Machine-learning estimates, not calculations

ML-predicted r2SCAN+rVV10 gives I4/mcm Ir₃Si (001) grown on R3̄ MgTiO₃ (011̄2) (remark: this method failed a lab check: work of separation) a work of separation of 1.98 J/m2.